Machine-learning estimates, not calculations

Task: estimate the surrogate DFT-HSE06 result for the In(Ca)–H(i) complex in Ca1 F2 (Fm-3m).
Answer: binding energy (neutral defects, isolated defects minus complex) 3.66 eV

Q: What does ML-predicted DFT-r2SCAN give for interstitial titanium (Ti(i)) diffusion in Ga1 Sb1 (doubly positive)?
A: The migration barrier is 1.13 eV.